Q: What does ML-r2SCAN, quasi-harmonic to first order give for Co3Al2B2 in Cmmm?
A: The average linear CTE at 300 K (r2SCAN) is 9 ppm/°C.